Surrogate-model predictions

[ML-predicted r2SCAN+rVV10] Pm-3n Mo3Si(110) on I4/mmm MoSi2(001): work of separation per unit area = 4.74 J m⁻²
[ML-predicted r2SCAN+rVV10] ZrB12(100) (Fm-3m)/LaBi(100) (Fm-3m) junction: work of separation per unit area = 1.71 J m⁻²
[ML-predicted r2SCAN+rVV10] NbSe2(0001) (P6_3/mmc)/RbCl(100) (Fm-3m) junction (remark: this method failed a lab check: work of separation): work of separation per unit area = 0.25 J m⁻²
[ML-predicted r2SCAN+rVV10] Mo2N(001) (I4_1/amd)/V2AlC(0001) (P6_3/mmc) junction: work of separation per unit area = 4.75 J m⁻²
[ML-predicted r2SCAN+rVV10] Cu(111) (Fm-3m)/K2PtCl4(001) (P4/mmm) junction (remark: this method failed a lab check: work of separation): work of separation per unit area = 0.22 J m⁻²
[ML-predicted r2SCAN+rVV10] I41md TaAs(001) on Pnma PdGe(111): work of separation per unit area = 3.31 J m⁻²
[ML-predicted r2SCAN+rVV10] TmTl(100) (Pm-3m)/W2B(001) (I4/mcm) junction: work of separation per unit area = 3.63 J m⁻²
[ML-predicted r2SCAN+rVV10] Pm-3m ScPd3(100) on P63/mcm Hf5Ge3(10-10): work of separation per unit area = 4.15 J m⁻²
[ML-predicted r2SCAN+rVV10] Ti3AlN(110) (Pm-3m)/CdTe(110) (F-43m) junction (remark: this method failed a lab check: work of separation): work of separation per unit area = 2.03 J m⁻²
[ML-predicted r2SCAN+rVV10] CoGa3(001) (P4_2/mnm)/KMgF3(100) (Pm-3m) junction (remark: this method failed a lab check: work of separation): work of separation per unit area = 0.47 J m⁻²
[ML-predicted r2SCAN+rVV10] ZrH2(101) (I4/mmm)/AlGaN2(100) (Pmc2_1) [wurtzite (11-20)] junction (remark: this method failed a lab check: work of separation): work of separation per unit area = 1.71 J m⁻²
[ML-predicted r2SCAN+rVV10] Pm-3m SrHg(110) on Fm-3m Ag(100): work of separation per unit area = 1.7 J m⁻²
[ML-predicted r2SCAN+rVV10] Pm-3n Mo3Si(110) on P4/mmm PdHg(101): work of separation per unit area = 3.06 J m⁻²
[ML-predicted r2SCAN+rVV10] ZrRh3(111) (Pm-3m)/NaCl(110) (Fm-3m) junction (remark: this method failed a lab check: work of separation): work of separation per unit area = 0.83 J m⁻²
[ML-predicted r2SCAN+rVV10] SiSe2(110) (Ibam)/BeSe(110) (F-43m) junction: work of separation per unit area = 0.22 J m⁻²
[ML-predicted r2SCAN+rVV10] P-31m Ta2N(11-2-1) on P4/mmm CuAu(101): work of separation per unit area = 3.17 J m⁻²